According to ML-DFT-r2SCAN, the neutral point defect V(Mn) in trigonal Hf3PdMnAuIn2Sb [P3m1] (Mn-rich limit) has an energy of formation of 1.34 eV.
At the ML-r²SCAN+rVV10 level, the neutral point defect V(Se) in hexagonal DyLu3Se4 [P6_3/mmc] (Se-rich limit) shows an energy of formation of 4.32 eV.
According to ML-r²SCAN+rVV10, Ba2Bi2O5(100) with a Pd7Se2(001) overlayer (remark: this method failed a lab check) has a work of separation per unit area of 1.07 J/m².
At the ML-r²SCAN with HSE06 band edges level, the InGaP2(001)/ScNi2Ga interface (remark: this method failed a lab check) shows a φBn of 0.54 eV.